Surrogate-model predictions

Calculations on the Ti2AlC(0001) (P63/mmc)/WSi2(110) (I4/mmm) interface with ML-estimated r²SCAN+rVV10 yield a work of separation W_sep of 5 J m-2.